# Neural-network predictions for materials that may not exist (not first-principles results)

We ran ML-r2SCAN+rVV10 on rhombohedral Ca₄Ti₃O₁₀ in #166 and found that its me* is 0.97 m0.
We ran ML-r2SCAN on hexagonal Mg₅Al₆O₁₄ in #169 and found that its me* is 0.42 m0.
When BaMoOF4 in Pbcm is calculated with ML-r2SCAN+U, the me* is 5.2 m0.
We ran ML-r2SCAN+rVV10 on LiTlZn2O4 in Pmn21 and found that its me* is 0.221 m0.
When monoclinic FrTl₂IF₂ in #11 is calculated with ML-r2SCAN+rVV10, the me* is 0.65 m0.
We ran ML-r2SCAN+rVV10 on triclinic C₁₀H₁₉GaO₆ in #1 and found that its me* is 3.6 m0.
When monoclinic Bi₂(SnS₃)₃ in #14 is calculated with ML-r2SCAN, the me* is 0.62 m0.
We ran ML-r2SCAN on Sc3Lu3C2O5 in P63/mmc and found that its me* is 0.48 m0.
When monoclinic gold(III) selenide in #15 is calculated with ML-r2SCAN+rVV10, the me* is 0.40 m0.
We ran ML-r2SCAN, without spin-orbit coupling, over all directions on monoclinic LiNb(BO₃)₂ in #10 and found that its me* is 2.70 m0.
We ran ML-r2SCAN on monoclinic KCN₃Se₆ in #14 and found that its me* is 2.14 m0.
When triclinic Te₁₇H₁₄O₄ in #2 is calculated with ML-r2SCAN+rVV10, the me* is 0.75 m0.
When Na10TaSbO10 in P1 is calculated with ML-r2SCAN, the me* is 0.49 m0.
We ran ML-r2SCAN+U on monoclinic HfMg₃MnSn₃B₄O₂₄ in #15 and found that its me* is 17.0 m0.
When orthorhombic TlRuI₃ in #62 is calculated with ML-r2SCAN+rVV10, the me* is 1.07 m0.
We ran ML-r2SCAN on orthorhombic Rb₂AlKO₄ in #38 and found that its me* is 0.73 m0.